- triclinic Zn12Cd3Te16Se (space group P-1): ML-r2SCAN+rVV10 shifted to the HSE06 gap birefringence at long wavelengths 0.046
- TlBCl4 (space group Pba2): ML-r2SCAN+rVV10 shifted to the HSE06 gap birefringence at long wavelengths 0.0148
- monoclinic BaSrFeWO6 (space group C2): ML-r2SCAN+U shifted to the HSE06 gap birefringence at long wavelengths 0.044
- orthorhombic C19H12S2Te2 (space group C2221): ML-r2SCAN+rVV10 shifted to the HSE06 gap birefringence at long wavelengths 0.34
- monoclinic Zn2MoO4 (space group C2/c): ML-r2SCAN+U shifted to the HSE06 gap birefringence at long wavelengths 0.34
- monoclinic Li3GdI6 (space group C2/m): ML-r2SCAN shifted to the HSE06 gap birefringence at long wavelengths 0.0124
- orthorhombic Bi2Fe2B2O9 (space group Pbam): ML-r2SCAN+U shifted to the HSE06 gap birefringence at long wavelengths 0.053
- triclinic C36H30Cl4O2Cr2Ti (space group P-1): ML-r2SCAN+rVV10 shifted to the HSE06 gap birefringence at long wavelengths 0.110
- monoclinic Ca3Ga2N4 (space group P21): ML-r2SCAN shifted to the HSE06 gap birefringence at long wavelengths 0.049
- RbB4CN3 (space group P63/mmc): ML-r2SCAN shifted to the HSE06 gap birefringence at long wavelengths 0.55
- triclinic Zn9H13CuN4S4 (space group P-1): ML-r2SCAN+rVV10 shifted to the HSE06 gap birefringence at long wavelengths 0.062
- monoclinic RbSmPdO3 (space group C2/m): ML-r2SCAN shifted to the HSE06 gap birefringence at long wavelengths 0.27
- orthorhombic Mg7As10 (space group Fdd2): ML-r2SCAN shifted to the HSE06 gap birefringence at long wavelengths 0.148
- Bi2ZnFe2O8(OH)2 (space group P21/c): ML-r2SCAN+U shifted to the HSE06 gap birefringence at long wavelengths 0.072
- monoclinic Ba2AsSe5 (space group P21/c): ML-r2SCAN+rVV10 shifted to the HSE06 gap birefringence at long wavelengths 0.242
- triclinic BaMo2O5(SeO3)2 (space group P-1): ML-r2SCAN+rVV10 shifted to the HSE06 gap birefringence at long wavelengths 0.141